Au1 Co1 Sr1 Zn2 (#44)
functional: ML-r2SCAN meta-GGA
minimum principal-axis bare plasma energy ħω_p,min: 2.90 eV

SrAu3Bi2 (C2/m)
functional: ML-r2SCAN+rVV10
minimum principal-axis bare plasma energy ħω_p,min: 2.32 eV

Nb5 Pd4 Ti1 (#123)
functional: ML-r2SCAN meta-GGA
minimum principal-axis bare plasma energy ħω_p,min: 3.75 eV

Na3 Ni2 Zn4 (#12)
functional: ML-r2SCAN meta-GGA
minimum principal-axis bare plasma energy ħω_p,min: 3.50 eV

CaLaB10 (Pmmm)
functional: ML-r2SCAN meta-GGA
minimum principal-axis bare plasma energy ħω_p,min: 3.25 eV

Y3CGaN (P-3m1)
functional: ML-r2SCAN meta-GGA
minimum principal-axis bare plasma energy ħω_p,min: 0.85 eV

Ba5In9 (Cmcm)
functional: ML-r2SCAN meta-GGA
minimum principal-axis bare plasma energy ħω_p,min: 1.32 eV

La1 Pd6 Sc5 (#71)
functional: ML-r2SCAN meta-GGA
minimum principal-axis bare plasma energy ħω_p,min: 4.25 eV